Machine-learning estimates, not calculations

diamond-cubic Ge, substitutional As on the Ge sublattice paired with substitutional Te on the Ge sublattice by surrogate HSE06 (remark: shallow levels aren't counted) => transition level above valence band (+3/+2) 0.14 eV
h-BN (space group P63/mmc), complex of Re at a B site and Ti at a B site by surrogate HSE06 (remark: shallow levels aren't counted) => location of ε(+2/+1) above the valence band edge 1.76 eV
2H-WSe2 (space group P63/mmc), first-neighbour pair formed by Re at a site normally held by W and Ag at a site normally held by W by surrogate HSE06 (remark: shallow levels aren't counted) => energy of the -1/-2 transition above the valence band top 1 eV
w-AlN, Ba on Al's site next to Re on Al's site by ML-predicted HSE06 (remark: shallow levels aren't counted) => +2/+1 level, VBM-referenced 1.14 eV
bixbyite In2O3 (space group Ia-3), nearest-neighbour configuration of Se at a site normally held by O and one Se atom in place of a host O atom by ML-HSE06 (remark: shallow levels aren't counted) => +4/+2 thermodynamic level (from VBM) 0.79 eV
polar orthorhombic HfO2, P_Hf substitution next to substitutional S on the O sublattice by surrogate HSE06 (remark: shallow levels aren't counted) => transition level for +1/-1 relative to the VBM 4.39 eV
monoclinic ZrO2 (space group P21/c), Al occupying one Zr site and the Zn_Zr substitutional defect side by side by estimated HSE06 (remark: shallow levels aren't counted) => 0/-1 level relative to the VBM 1.04 eV
Si2N2O (space group Cmc21), Fe on Si's site next to N on O's site by ML-HSE06 (remark: shallow levels aren't counted) => 0/-1 ionization level above the VBM 1.69 eV
zinc-blende AlAs (space group F-43m), P on Al's site next to interstitial vanadium (V, which isn't a vacancy) by ML-predicted HSE06 hybrid DFT (remark: shallow levels aren't counted) => transition level ε(0/-) measured from the VBM 2.05 eV
rutile GeO2 (space group P42/mnm), nearest-neighbour pair of Li at a site normally held by Ge and Si occupying one Ge site by ML-estimated HSE06 (remark: shallow levels aren't counted) => transition level above valence band (-2/-3) 1.86 eV
zinc-blende InP, nearest-neighbor pair of a nitrogen atom at an interstitial site and substitutional calcium on the indium sublattice by surrogate HSE06 (remark: shallow levels aren't counted) => location of ε(0/-1) above the valence band edge 0.98 eV
diamond, one F atom in an interstitial position in the first coordination shell of one Mn atom in an interstitial position by ML-predicted HSE06 (remark: shallow levels aren't counted) => +1/0 level, VBM-referenced 2.9 eV
4H-SiC, F on C's site next to interstitial Li by estimated HSE06 (remark: shallow levels aren't counted) => ε(+2/+1) above the valence band maximum 2.01 eV
crystalline InGaZnO4, with Ga and Zn ordered in rows, Ti_In-W_Zn complex by ML-estimated HSE06 (remark: shallow levels aren't counted) => +2/+1 level, VBM-referenced 2.98 eV
zinc-blende GaAs, one Li atom in place of a host Ga atom paired with Zn substituting for Ga at nearest-neighbour distance by ML-HSE06 (remark: shallow levels aren't counted) => transition level above valence band (-1/-2) 0.36 eV
cubic BAs (space group F-43m), substitutional Si on the B sublattice next to a Ta atom occupying a B site by ML-HSE06 (remark: shallow levels aren't counted) => +2/+1 charge-state transition energy above the VBM 0.83 eV
fluorite CeO2, Ga_Ce-Ti_Ce pair by estimated HSE06 (remark: shallow levels aren't counted) => transition level for -1/-2 relative to the VBM 3.31 eV
wurtzite GaN (space group P63mc), chlorine atom occupying a nitrogen site paired with a P_N substitution by ML-HSE06 (remark: shallow levels aren't counted) => (+2/0) level measured from the valence band maximum 2.99 eV
bixbyite Sc2O3, nearest-neighbour pair of H at an interstitial site and a single As atom replacing Sc by ML-predicted HSE06 (remark: shallow levels aren't counted) => -1/-3 thermodynamic level (from VBM) 4.78 eV
rock-salt MgO, C on Mg's site next to Ge on Mg's site by estimated HSE06 (remark: shallow levels aren't counted) => energy of the +1/0 transition above the valence band top 4.15 eV
alpha-Al2O3 (space group R-3c), complex of a P dopant on an Al site and an interstitial vanadium atom by estimated HSE (remark: shallow levels aren't counted) => transition level above valence band (+4/+3) 3.17 eV
2H-WS2 (space group P63/mmc), substitutional Ti on the W site and the C-on-W substitution on neighbouring sites by surrogate HSE06 (remark: shallow levels aren't counted) => 0/-1 level, VBM-referenced 0.04 eV
α-quartz SiO2, Te_O substitutional defect and a single P atom replacing Si on neighbouring sites by estimated HSE06 (remark: shallow levels aren't counted) => +1/-1 charge-state transition energy above the VBM 5.43 eV
2H-MoS2 (space group P63/mmc), Zr on Mo's site next to interstitial Fe by surrogate HSE06 (remark: shallow levels aren't counted) => (0/-1) level measured from the valence band maximum 1.23 eV